Estimates, from a fitted model

For each compound: ML-estimated formation enthalpy [eV atom⁻¹]; ML-estimated volume per atom [Å³]; ML-estimated bulk modulus K [GPa]; ML-estimated thermal conductivity k [W m⁻¹ K⁻¹]; ML-estimated highest phonon frequency [cm⁻¹]
Gd₆Ge₈Co₄O₂₃ -2.44 12.69 139 2.9 760
Na₈MgI₂O₄ -1.68 19.73 34.6 1.8 480
Mo₇S₈ -0.70 18.72 75 4.6 410
Ga₄Al₁₅ -0.05 17.14 75 110 320
LuSmB₅ -0.68 11.74 157 34 1000
LaY₃TeO₉ -3.26 13.74 151 1.7 750
ZnKN -0.19 17.17 59 6.7 510
MgB -0.17 12.48 94 90 760
Ta₆Co₇ -0.24 13.79 249 9 330
FeI₃ (#150) -0.29 36.1 12.3 1.0 220
Y₃H₈ -0.65 9.96 83 5.7 1500
IrSb -0.33 18.86 172 28 210
ErBrO -3.28 20.0 44.9 3.7 520
BeW₂ -0.07 13.18 282 42 500
Bi₇AgTe₈S₃ -0.23 31.2 36.5 0.59 200
Cr₃MgBa₃S₂O₁₉ -2.27 14.33 49.9 2.1 1200